Surrogate-model predictions.

ML-r2SCAN gives tetragonal Ru6In2AlSe15 (I4/mmm) an atomisation energy per atom of 3.98 eV/atom.
ML-r2SCAN predicts that orthorhombic ScTi5SnTe16Pd5 (Cmmm) has an atomisation energy per atom of 3.79 eV/atom.
ML-r2SCAN+rVV10 predicts that tetragonal Al2NaKSe2S2 (P4212) has an atomisation energy per atom of 3.96 eV/atom.
ML-r2SCAN predicts that rhombohedral Ga10Ca2Sr3P10 (R-3m) has an atomisation energy per atom of 3.70 eV/atom.